A fitted model's guesses for possibly hypothetical materials:

ML-r2SCAN run on cubic zinc fluoride [Fm-3m], Y incorporated on the Zn sublattice (remark: further charges may be stable) finished: (0/+) donor level above the valence band = 6.1 eV
ML-r2SCAN+rVV10 run on bcc Mo (110) deposited on monoclinic Li3TaO4 (010) (remark: this method failed a lab check) finished: ideal work of separation = 1.2 J m-2
ML-r2SCAN run on monoclinic B8O [C2/m] finished: average electron effective mass = 0.6 m₀
ML-RPBE run on Sc2SbS [P63/mmc], (10-10) surface finished: CO adsorption energy (RPBE) = -0.8 eV
ML-r2SCAN run on a-In-Zn-Ge-Sn-O (cation ratio In:Zn:Ge:Sn = 55:28:11:6) (remark: a learned potential made the glass) finished: static dielectric constant ε_0 = 15
ML-r2SCAN run on hexagonal rhenium [P63/mmc], Sr as a dilute alloying solute finished: heat of solution ΔH_sol from the pure element = 5.7 eV
ML-r2SCAN+rVV10 run on a-Al19.2Si14.9B8.5O29.3N28.1 (remark: a learned potential made the glass) finished: Young's modulus (Y) = 163 GPa
ML-r2SCAN run on orthorhombic lanthanum scandate [Pnma] finished: ε_elec from r2SCAN = 4.6
ML-r2SCAN+rVV10 run on Td-MoTe2/ML BiOBr contact finished: work per unit area to rigidly separate the interface = 0.2 J m-2
ML-r2SCAN+rVV10 with HSE06 band edges run on orthorhombic AlGaN2 (110) [wurtzite (10-10)]/hexagonal MoSe2 (0001) interface finished: band offset VBM(AlGaN2) − VBM(MoSe2) = -1.2 eV
ML-r2SCAN+rVV10 with HSE06 band edges run on F-43m GaAs(100) on P-62m SrP(10-10) finished: band offset VBM(GaAs) − VBM(SrP) = 0.1 eV
ML-r2SCAN run on cubic Nb6RhGe [Pm-3], (210) surface plane finished: surface formation energy = 2.4 J m-2